* Mo1 Ni2 Pt2 (C2/m): ML-r2SCAN plasma frequency 3.79 eV
* As4 Ba1 Fe8 (I4/m): ML-r2SCAN plasma frequency 2.13 eV
* F12 K1 Tl4 (P$\bar{3}$m1): ML-r2SCAN plasma frequency 2.58 eV
* Bi5 Ca8 In1 (I$\bar{4}$): ML-r2SCAN+rVV10 plasma frequency 1.25 eV